Machine-learning estimates for real and hypothetical materials

ML-r²SCAN run on Cu2LaZn9 in #141, (101) surface finished: γ_surf = 1.28 J/m²
ML-r²SCAN run on Hg2S3Zn in #36, (010) surface finished: γ_surf = 0.27 J/m²
ML-r²SCAN run on Cu2LiSi in #150, (10-10) surface finished: γ_surf = 1.09 J/m²
ML-r²SCAN run on Al2FLiO3 in #166, (0001) surface finished: γ_surf = 0.56 J/m²